Values estimated by a neural network for real and hypothetical materials (not simulated directly):

crystal  space group  system  functional  remark  result
Tl(0001) on ReO3(110) (rhenium trioxide structure)  -  -  ML-r2SCAN+rVV10  this method failed a lab check  ideal work of separation 0.74 J/m²
Au$_6$ZnSb  P4/mmm  -  ML-PBEsol  -  bulk modulus K 132 GPa
LaGa$_x$Lu$_{1-x}$O$_3$ (x = 0.75)/K$_x$Ag$_{1-x}$TaO$_3$ (x = 0.5) interface on CaSnO$_3$(001)  -  -  an ML model of a dielectric-dependent hybrid+SOC  this method failed a lab check  valence-band edge of LaGa$_{0.75}$Lu$_{0.25}$O$_3$ above that of K$_{0.5}$Ag$_{0.5}$TaO$_3$ -0.05 eV
Al0.25Ga0.75As/In0.3125Al0.125Ga0.5625P on Ge(001)  -  -  ML-HSE06+SOC  this method failed a lab check  valence-band edge of Al$_{0.25}$Ga$_{0.75}$As above that of In$_{0.3125}$Al$_{0.125}$Ga$_{0.5625}$P 0.32 eV
Ga$_2$ZnSiP$_4$  I$\bar{4}$  S replacing Si  ML-r2SCAN with HSE06 band edges  further charges may be stable  (−/0) level relative to the valence band maximum 1.88 eV
1L WSe$_2$ on a NiTe$_2$ electrode  -  -  ML-r2SCAN+rVV10 with HSE06 band edges  this method failed a lab check  n-type SBH 1.06 eV
Ca$_5$P$_3$Pd$_8$Pt$_5$  I$\bar{4}$m2  -  ML-r2SCAN  -  ω$_p$ 2.75 eV
CuCaFe$_2$Si$_4$O$_{12}$  P1  -  ML-r2SCAN+U  -  E$_{form}$ -2.61 eV per atom
ZnTeWSe$_2$  Pna2$_1$  single W ↔ Se site swap, charge: 0  ML-r2SCAN+rVV10  -  energy cost of swapping two nearby atoms 7.13 eV
Pm-3m TlBr(110) on Amm2 KNbO3(010)  -  -  ML-r2SCAN+rVV10 with HSE06 band edges  -  valence-band edge of TlBr above that of KNbO$_3$ 1.40 eV
Ru$_3$AlC  Pm$\bar{3}$m  diffusion of interstitial C, path: the easiest  ML-r2SCAN on a learned potential's paths  -  migration energy barrier 1.23 eV
nickel bromate  P3  (2$\bar{1}$$\bar{1}$1) facet  ML-r2SCAN+rVV10  -  IP 7.00 eV
Ca2NH  Pnma  -  ML-HSEsol  -  E$_{form}$ -0.82 eV per atom
non-crystalline Ti$_{0.4}$Bi$_{0.3}$Pb$_{0.3}$O$_{1.55}$  -  -  ML-r2SCAN  a learned potential made the glass  static relative permittivity ε$_r$ 26.1
Sc$_2$GeSe$_5$  P2$_1$/c  -  ML-r2SCAN  -  r2SCAN high-frequency relative permittivity 8.5
In0.625Ga0.375Sb/In0.5Al0.5Sb on In0.5Ga0.5Sb(001)  -  -  ML-HSE06+SOC  this method failed a lab check  conduction-band edge of In$_{0.5}$Al$_{0.5}$Sb above that of In$_{0.625}$Ga$_{0.375}$Sb 0.61 eV